Machine-learning estimates, not calculations

| crystal | case | theory | E<sub>bind</sub> (positive = bound) for (Al<sub>Mg</sub>–Zn<sub>Mg</sub>)<sup>••</sup> formed from Al<sub>Mg</sub><sup>•</sup> + Zn<sub>Mg</sub><sup>•</sup> [eV] |
|---|---|---|---|
| periclase (magnesium monoxide) | zinc-aluminum pair (ZnMg–AlMg) | surrogate HSE06 hybrid DFT | -0.28 |